ML-r2SCAN+rVV10 gives amorphous Se76Ga18In6 (remark: a learned potential made the glass) a Young's modulus of 21.4 GPa.